Rough figures, taken from calculations and perturbed at random

With approximate HSE06, we obtain for the nearest-neighbour configuration of Ti on the Hf sublattice and C substituting for O in HfZrO4 (Pc) (an ordered alloy) (remark: some electrons of C_O–Ti_Hf(-3) may be the host's own) a binding energy of the -3 complex of 0.21 eV.

With approximate HSE06, we obtain for the Al_Si-Al_Si complex in 3C-SiC (remark: Al_Si(0) may not be converged) a E_B (neutral) of 0.38 eV.